tetragonal MgLa2SiN4 in I-42m | ML-r2SCAN with independent particles and G0W0's gap | νd: 18.4
rhombohedral RbTlNd2Br8 in R-3 | ML-r2SCAN shifted to the HSE06 gap + spin-orbit coupling | νd: 22.2
triclinic C6H16I4N2O4Pd in P-1 | ML-r2SCAN+rVV10 shifted to the HSE06 gap | νd: 11.6
monoclinic Bi5H5Se2O3 in P21/c | ML-r2SCAN shifted to the HSE06 gap | νd: 5.79
cubic Ni16SnSi7O32 in P-43m | ML-r2SCAN+U+rVV10 shifted to the HSE06 gap | νd: 41.3
trigonal KSrDyCl6 in P-31c | ML-r2SCAN+rVV10 shifted to the HSE06 gap | νd: 45.1
monoclinic Al2TiCl8 in C2/c | ML-r2SCAN+U+rVV10 shifted to the HSE06 gap | νd: 45.5
tetragonal Rb3MnCl5 in I4/mcm | ML-r2SCAN+U+rVV10 shifted to the HSE06 gap | νd: 46.0
tetragonal Cs3PtSF5 in I4mm | ML-r2SCAN shifted to the HSE06 gap | νd: 27.1
trigonal Rb3BaPb2F9 in P-3m1 | ML-r2SCAN shifted to the HSE06 gap + spin-orbit coupling | νd: 29.6
monoclinic NaYP4O12 in P21/c | ML-r2SCAN shifted to the HSE06 gap + spin-orbit coupling | νd: 74
rhombohedral Ag8SeCl6 in R-3 | ML-r2SCAN shifted to the HSE06 gap | νd: 11.3
triclinic KMnCaCl5 in P-1 | ML-r2SCAN+U+rVV10 shifted to the HSE06 gap | νd: 42.9
Rb2Sm3BiI9Cl5 in C2 | ML-r2SCAN+rVV10 shifted to the HSE06 gap | νd: 15.4
monoclinic NaYb(BH4)4 in C2/c | ML-r2SCAN shifted to the HSE06 gap | νd: 54.5
monoclinic GaMoSe4Cl in C2/m | ML-r2SCAN shifted to the HSE06 gap | νd: 7.2
TlSc(SeO4)2 in P-3m1 | ML-r2SCAN shifted to the HSE06 gap | νd: 41.0
C7H6N2O5 in P3m1 | ML-r2SCAN+rVV10 shifted to the HSE06 gap | νd: 20.7
monoclinic BaSr2LaIn2Re3N12 in P21/c | ML-r2SCAN shifted to the HSE06 gap | νd: 13.2
hexagonal YBrO2 in P63/mmc | ML-r2SCAN shifted to the HSE06 gap + spin-orbit coupling | νd: 33.6
orthorhombic Ba2OTe in Pmn21 | ML-r2SCAN+rVV10 shifted to the HSE06 gap | νd: 10.5
rhombohedral LiNbO3 in R3c | ML-r2SCAN shifted to the HSE06 gap | νd: 25.9
monoclinic Cs3Sr2UO6 in C2/m | ML-r2SCAN shifted to the HSE06 gap | νd: 35.7
trigonal Li3ScU2O9 in P-3m1 | ML-r2SCAN shifted to the HSE06 gap + spin-orbit coupling | νd: 21.5
TlSeO2Cl in P21/m | ML-r2SCAN+rVV10 shifted to the HSE06 gap | νd: 11.5
triclinic Al3(PO4)2 in P-1 | ML-r2SCAN+U shifted to the HSE06 gap | νd: 50.4
monoclinic C6Rb12CoN4OSe2 in Cc | ML-r2SCAN+rVV10 shifted to the HSE06 gap | νd: 13.0
trigonal Rb2ScFe3F14 in P-31c | ML-r2SCAN+U shifted to the HSE06 gap | νd: 44.5
monoclinic FrRbSn2Cl4F2 in P21/m | ML-r2SCAN+rVV10 shifted to the HSE06 gap | νd: 18.5
trigonal NaCeAgRhF9 in P-3 | ML-r2SCAN shifted to the HSE06 gap | νd: 5.49
WSb2F12 in P-1 | ML-r2SCAN+U+rVV10 shifted to the HSE06 gap | νd: 33.5
CdFeO(PO4) in Pnma | ML-r2SCAN+U shifted to the HSE06 gap | νd: 23.2